{"formula": "GdNbO4", "sg": "I41/amd", "case": "(101) surface, from the bulk band edges", "xc": "ML-DFT-HSE06", "ionization potential [eV]": 6.58}
{"formula": "YSc2Li3S6", "sg": "C2/m, monoclinic", "case": "(1 1 0) surface plane, from the bulk band edges", "xc": "ML-DFT-HSE06", "ionization potential [eV]": 6.05}
{"formula": "calcium metavanadate (CaV2O6)", "sg": "Pnma, orthorhombic", "case": "(0 1 0) surface plane, from the bulk band edges", "xc": "ML-DFT-r2SCAN", "ionization potential [eV]": 7.86}
{"formula": "LaSiP3", "sg": "Pna21, orthorhombic", "case": "(1 0 0) surface plane, from the bulk band edges", "xc": "ML-DFT-HSE06", "ionization potential [eV]": 4.80}
{"formula": "CuSiC4N4", "sg": "P-43m, cubic", "case": "(2 1 0) surface plane, from the bulk band edges", "xc": "ML-DFT-r2SCAN", "ionization potential [eV]": 6.92}
{"formula": "In2Hf2O7", "sg": "C2/m, monoclinic", "case": "(1 0 -1) surface plane, from the bulk band edges", "xc": "ML-DFT-r2SCAN", "ionization potential [eV]": 7.58}
{"formula": "Tb(SO4)F·H2O", "sg": "P21/c", "case": "(010) surface, from the bulk band edges", "xc": "ML-DFT-HSE06", "remark": "4f levels left out", "ionization potential [eV]": 9.02}
{"formula": "calcium selenate (CaSeO4)", "sg": "C2/m, monoclinic", "case": "(1 1 0) surface plane, from the bulk band edges", "xc": "ML-DFT-r2SCAN", "ionization potential [eV]": 7.48}